crystal	method	remark	electron barrier [eV]
ZrAl3 contact to β-Ga2O3(100)	ML-r²SCAN with HSE06 band edges	this method failed a lab check	0.05
LaZn5 contact to Si(110), with segregated Ge	ML-r²SCAN with HSE06 band edges	this method failed a lab check	0.46
PdAs2 contact to CdS(000-1)	ML-r²SCAN with HSE06 band edges	this method failed a lab check	0.73
ZrC contact to AlSb(001)	ML-r²SCAN with HSE06 band edges	this method failed a lab check	0.80